Rough figures, taken from calculations and perturbed at random.

Entry for Br migration by the interstitial mechanism in Al2O3 (C2/m, θ-phase, charge +1): approximate r2SCAN meta-GGA upper bound on the migration barrier in the (2 0 -1) plane = 3.04 eV.
For the upper-bound estimate of the three-dimensional migration energy barrier for V_Ge-mediated Y_Ge diffusion in GeO2 (P42/mnm, rutile, charge state -5) (remark: The guest and the vacancy have formal charges of one sign, so they may repel, and be kept together only by the definition), the approximate r2SCAN meta-GGA value is about 3.16 eV.
For the upper-bound estimate of the three-dimensional migration energy barrier for N migration by the interstitial mechanism in Al2O3 (C2/m, θ-phase, charge -1), the approximate r2SCAN meta-GGA value is 2.65 eV.
The short answer is that the approximate r2SCAN meta-GGA upper-bound estimate of the three-dimensional migration energy barrier for migration of the Na interstitial in BeO (P63mc, wurtzite, charge state +1) is 1.91 eV.
The approximate r2SCAN meta-GGA result for the upper-bound estimate of the three-dimensional migration energy barrier of migration of the H interstitial in Al2O3 (C2/m, θ-phase, charge state +1) is 1.01 eV.
For V_Hf-mediated W_Hf diffusion in HfO2 (P21/c, monoclinic, charge state -2) (remark: The r2SCAN search in the smaller supercell gave a path whose top lies 0.2 eV above this path's highest saddle in that same cell), we find the approximate r2SCAN meta-GGA upper bound on the migration barrier in the (1 0 0) plane to be 4.56 eV.
With exchange and correlation described by approximate r2SCAN meta-GGA, the upper-bound estimate of the three-dimensional migration energy barrier for V_Ti-mediated Al_Ti diffusion in Ti (P63/mmc, hcp) is 1.70 eV.
Approximate r2SCAN meta-GGA puts the upper-bound estimate of the three-dimensional migration energy barrier for migration of the As interstitial in Ga2O3 (C2/m, β-phase, charge state +5) (remark: r2SCAN's barrier changed by +0.31 eV from the smaller supercell to the larger, so it may not be converged in the cell's size; In r2SCAN a form with the displaced host atom further from the guest, or the host further rearranged, lies up to 0.4 eV below the lowest compact form) at 2.41 eV.
With the approximate r2SCAN meta-GGA functional, the upper-bound estimate of the three-dimensional migration energy barrier for Zn migration by the vacancy mechanism in BeO (P63mc, wurtzite, on Be's site, paired with a vacancy of Be, charge -2) works out to about 2.2 eV.
For reference, the approximate r2SCAN meta-GGA upper-bound estimate of the three-dimensional migration energy barrier for migration of the As interstitial in GeO2 (P42/mnm, rutile, charge state +5) is 1.76 eV.
In the approximate r2SCAN meta-GGA description of Li migration by the interstitial mechanism in SiO2 (P3221, α-quartz, charge +1), the upper-bound estimate of the three-dimensional migration energy barrier is about 0.9 eV.
For migration of the Sb interstitial in Al2O3 (C2/m, θ-phase, charge state +5), the approximate r2SCAN meta-GGA upper-bound estimate of the three-dimensional migration energy barrier is 3.08 eV.
Next is V_Zn-mediated Ga_Zn diffusion in ZnO (P63mc, wurtzite, charge state -1), where approximate r2SCAN meta-GGA puts the upper-bound estimate of the three-dimensional migration energy barrier at 1.88 eV.
The approximate r2SCAN meta-GGA functional places the upper-bound estimate of the three-dimensional migration energy barrier for migration of the Ge interstitial in WSe2 (P63/mmc, bulk 2H, charge state 0, unpaired electrons: 2) (remark: r2SCAN's barrier changed by -0.14 eV from the smaller supercell to the larger, so it may not be converged in the cell's size; If the spin changes on the way, to 0 unpaired electrons, the barrier in r2SCAN could be as low as 0.63 eV; If the spin changes on the way, to 0 unpaired electrons, the barrier in HSE06 could be as low as 0.56 eV) at 2.60 eV.
Evaluating the upper bound on the migration barrier in the (0 0 1) plane for migration of the K interstitial in Al2O3 (C2/m, θ-phase, charge state +1) with approximate r2SCAN meta-GGA gives 3.38 eV.
As for V_O-mediated F_O diffusion in HfO2 (Pca21, polar orthorhombic, charge state +3) (remark: The guest and the vacancy have formal charges of one sign, so they may repel, and be kept together only by the definition), the upper bound on the migration barrier in the (0 1 0) plane with approximate r2SCAN meta-GGA comes out at about 1.22 eV.
Modelling migration of the As interstitial in ZrO2 (P21/c, monoclinic, charge state -1) with approximate r2SCAN meta-GGA, one finds that the upper-bound estimate of the three-dimensional migration energy barrier is about 2.5 eV.
For the upper-bound estimate of the three-dimensional migration energy barrier of Cl migration by the vacancy mechanism in SnO (P4/nmm, tetragonal, on O's site, paired with a vacancy of O, charge +3) (remark: The lowest form's or the saddle's largest moves, in the smaller cell and then in HSE06, add up to over 0.8 Å, so HSE06's value is less sure), approximate r2SCAN meta-GGA yields 2.59 eV.
